Estimated by a model fitted to DFT

According to estimated r2SCAN+rVV10, Im-3m Na(100) on P4/nmm BiOF(001) (remark: this method failed a lab check: work of separation) has a W_sep of 0.58 J/m^2.
At the estimated r2SCAN+rVV10 level, P63/mmc Nb2GaC(10-10) on Fd-3m HfW2(110) shows a W_sep of 3.69 J/m^2.
At the estimated r2SCAN+rVV10 level, Cu(100) [Fm-3m] with a Ta2Si(101) [I4/mcm] overlayer shows a W_sep of 3.87 J/m^2.
According to estimated r2SCAN+rVV10, Rb2Se3(010) [Cmc2_1] with a TbZn(100) [Pm-3m] overlayer (remark: this method failed a lab check: work of separation) has a W_sep of 2.24 J/m^2.
According to estimated r2SCAN+rVV10, K3OI(110) [Pm-3m] with a Hf3Ge(100) [P4_2/n] overlayer (remark: this method failed a lab check: work of separation) has a W_sep of 0.94 J/m^2.
At the estimated r2SCAN+rVV10 level, R-3m Ca2PI(0001) on P-3m1 Tm2O2S(0001) shows a W_sep of 0.18 J/m^2.
At the estimated r2SCAN+rVV10 level, Ag2SeO4(001) [Fddd] with a K2SnCl6(100) [Fm-3m] overlayer shows a W_sep of 0.42 J/m^2.
At the estimated r2SCAN+rVV10 level, ZrRh3(110) [Pm-3m] with an YIr2(110) [Fd-3m] overlayer shows a W_sep of 5.01 J/m^2.
At the estimated r2SCAN+rVV10 level, HfGe2(010) [Cmcm] with a CuAl2(101) [I4/mcm] overlayer shows a W_sep of 2.33 J/m^2.
According to estimated r2SCAN+rVV10, CuAu(101) on LaScO3(010) (orthorhombic perovskite structure) (remark: this method failed a lab check: a work of adhesion's change between two substrates) has a W_sep of 1.17 J/m^2.
According to estimated r2SCAN+rVV10, Li2O(111) [Fm-3m] with a ScSe(100) [Fm-3m] overlayer (remark: this method failed a lab check: work of separation) has a W_sep of 0.5 J/m^2.
According to estimated r2SCAN+rVV10, YSF(0001) [P6_3/mmc] with an YSi(001) [Cmcm] overlayer (remark: this method failed a lab check: work of separation) has a W_sep of 1.11 J/m^2.
According to estimated r2SCAN+rVV10, ZrSi2(021) [Cmcm] with a NbGe2(10-11) [P6_222] overlayer has a W_sep of 2.62 J/m^2.
According to estimated r2SCAN+rVV10, CaAg(010) [Cmcm] with a CoSn2(100) [I4/mcm] overlayer has a W_sep of 1.94 J/m^2.
At the estimated r2SCAN+rVV10 level, Ba(110) bonded to SrMoO4(001) (scheelite type) (remark: this method failed a lab check: a work of adhesion's change between two substrates) shows a W_sep of 0.76 J/m^2.
According to estimated r2SCAN+rVV10, Pm-3m NbO(100) on P4mm BaTiO3(110) (remark: this method failed a lab check: work of separation) has a W_sep of 1.82 J/m^2.
According to estimated r2SCAN+rVV10, PdS(001) [P4_2/m] with a TaB(010) [Cmcm] overlayer (remark: this method failed a lab check: work of separation) has a W_sep of 4.44 J/m^2.
At the estimated r2SCAN+rVV10 level, Cs2ZrCl6(110) [Fm-3m] with a Li2Se(111) [Fm-3m] overlayer shows a W_sep of 0.18 J/m^2.
At the estimated r2SCAN+rVV10 level, BaF2(110) [Fm-3m] with a SiC(110) [F-43m] overlayer shows a W_sep of 1.39 J/m^2.
At the estimated r2SCAN+rVV10 level, ThCl4(001) [I4_1/amd] with a Co(10-10) [P6_3/mmc] overlayer (remark: this method failed a lab check: work of separation) shows a W_sep of 0.85 J/m^2.
According to estimated r2SCAN+rVV10, Ti3AlC(100) [Pm-3m] with an ErMg(100) [Pm-3m] overlayer has a W_sep of 2.63 J/m^2.
According to estimated r2SCAN+rVV10, V(110) [Im-3m] with a W(100) [Pm-3n] overlayer has a W_sep of 6.04 J/m^2.
At the estimated r2SCAN+rVV10 level, CsPbCl3(100) [Pm-3m] with a CdS(110) [F-43m] overlayer shows a W_sep of 0.52 J/m^2.
At the estimated r2SCAN+rVV10 level, ZrO2(110) [Pca2_1] with a Cu(100) [Fm-3m] overlayer (remark: this method failed a lab check: work of separation) shows a W_sep of 1.5 J/m^2.